Output of a DFT surrogate (not calculations)

Compound; Symmetry; Functional; Reflectance (550 nm) [%]
orthorhombic Sc2PtZn3; Fmmm, No. 69; ML-r2SCAN meta-GGA; 53.9
orthorhombic In4Sn9Pt3C2; P212121, No. 19; ML-r2SCAN meta-GGA; 61.4
tetragonal Hf2NbC2; P4/mbm, No. 127; ML-r2SCAN meta-GGA; 44.4
tetragonal Y5Zr3Ni10Ge3; P4/mmm, No. 123; ML-r2SCAN meta-GGA; 51.0